Machine-learning estimates, not calculations

Q: What does ML-predicted r2SCAN+rVV10 give for indium monotelluride (111) (Fm-3m) with a CoPt (001) (P4/mmm) overlayer?
A: The ideal work of separation (W_sep) is 2.5 J/m2.